Estimated by a model fitted to DFT

## TiO2 (P42/mnm), interstitial P diffusion, rutile, charge +1
ML-estimated r2SCAN results
rate-limiting migration barrier: 1.11 eV

## HfO2 (Pca21), Mn on Hf's site next to interstitial O
ML-predicted HSE06 results
energy gain upon Mn_Hf(-1) + O_i(-2) → Mn_Hf–O_i(-3): 0.24 eV

## In0.5Ga0.5As, with In and Ga in alternate (001) planes (the real alloy is mostly random), Cu_Ga-F_i complex
ML-predicted HSE06 results
remark: shallow levels aren't counted
E_C − ε(0/-1): 0.46 eV

## β-Ga2O3 (C2/m), Si_O-Zn_Ga complex
ML-HSE06 results
remark: shallow levels aren't counted
position of the +5/+3 level above the VBM: 1.78 eV

## bixbyite Sc2O3, In_Sc-F_i pair
ML-estimated HSE06 results
complex binding energy for total charge -1: 0.07 eV

## monoclinic ZrO2, Ba interstitial in the +2 charge state
ML-HSE06 results
migration barrier: 2.07 eV

## β-Si3N4 (P63/m), nearest-neighbor pair of antimony in place of one silicon atom and substitutional carbon on the silicon sublattice
estimated HSE06 results
energy released by the reaction C_Si(0) + Sb_Si(-1) → C_Si–Sb_Si(-1): 1.26 eV

## zinc-blende SiGe (F-43m), Zn at a site normally held by Ge as a nearest neighbour of substitutional O on the Si site, an ordered alloy
ML-estimated HSE06 results
remark: shallow levels aren't counted
thermodynamic charge transition level (0/-1) from the valence band: 0.88 eV